# Machine-learning estimates for possibly hypothetical materials (not calculations)

formula  theory  remark  Young modulus [GPa]
a-Cr26Fe59Ta15  ML-DFT-r2SCAN  a learned potential made the glass; the modulus is about 15% above a fully relaxed glass's  137
amorphous Al83Zr9Si8 oxynitride with 31% N  ML-r²SCAN+rVV10  a learned potential made the glass  175
a-InSbTe (atomic ratio In:Sb:Te = 26:43:31)  ML-r²SCAN+rVV10  a learned potential made the glass  31
amorphous CoZrTaCu alloy (atomic ratio Co:Zr:Ta:Cu = 55:22:15:8)  ML-DFT-r2SCAN  a learned potential made the glass; the modulus is about 15% above a fully relaxed glass's  122
a-In26.8Si8.3Sn2.6O62.2  ML-r²SCAN+rVV10  a learned potential made the glass  99
a-P21.7Al8.5Ba5.3O49N15.5  ML-r²SCAN+rVV10  a learned potential made the glass  72
a-Hf24.3Sr8.7Ti3.3O63.8  ML-r²SCAN+rVV10  a learned potential made the glass  112
amorphous Si80Zn12La8 oxide  ML-r²SCAN+rVV10  a learned potential made the glass  64
a-Ga19.3Hf14.5Y3.3O62.9  ML-r²SCAN+rVV10  a learned potential made the glass  125
amorphous W73Al17Hf10 oxynitride with 51% N  ML-r²SCAN+rVV10  a learned potential made the glass  119
amorphous Nb60N40  ML-DFT-r2SCAN  a learned potential made the glass; the modulus is about 15% above a fully relaxed glass's  217
a-CaSi (atomic ratio Ca:Si = 19:81)  ML-DFT-r2SCAN  a learned potential made the glass; the modulus is about 15% above a fully relaxed glass's  72
amorphous C82Al18 oxynitride with 15% N  ML-r²SCAN+rVV10  a learned potential made the glass  55
amorphous AlCuBP alloy (atomic ratio Al:Cu:B:P = 47:32:13:8)  ML-DFT-r2SCAN  a learned potential made the glass; the modulus is about 15% above a fully relaxed glass's  112
a-La16.9Sc12.2Hf10.2O54N6.7  ML-r²SCAN+rVV10  a learned potential made the glass  106
amorphous Ni63Al37  ML-DFT-r2SCAN  a learned potential made the glass; the modulus is about 15% above a fully relaxed glass's  128